Machine-learning estimates, not calculations

θ-Al2O3 (C2/m), nearest-neighbour configuration of one H atom in an interstitial position and the Na_Al substitutional defect by ML-predicted HSE06 (remark: shallow levels aren't counted) -> 0/-1 charge-state transition energy above the VBM 1.11 eV
polar orthorhombic HfO2, Ba on Hf's site next to interstitial H by ML-predicted HSE06 (remark: shallow levels aren't counted) -> transition level below conduction band (+2/+1) 5.46 eV
4H-SiC, extra O atom between lattice sites with a single Sn atom replacing C as its nearest neighbour by ML-predicted HSE06 (remark: shallow levels aren't counted) -> transition level above valence band (0/-2) 2.45 eV